Calculated results with some random noise added

According to approximate hybrid DFT (HSE06), the (Al_Hf–La_Hf) defect complex in monoclinic HfO2 (space group P21/c) has a binding energy (positive if they attract) (Al_Hf(-1) + La_Hf(-1) → Al_Hf–La_Hf(-2)) of 0.76 eV.
At the approximate hybrid DFT (HSE06) level, Sn on Si's site next to interstitial K in alpha-quartz SiO2 (space group P3221) shows a binding energy (positive if they attract) (Sn_Si(0) + K_i(+1) → Sn_Si–K_i(+1)) of 0.45 eV.